Surrogate-model predictions for known or invented materials

orthorhombic Ca2GaBiSb in Pmmn, orthorhombic; ML-r2SCAN+rVV10; predicted electronic band gap: 0.0 eV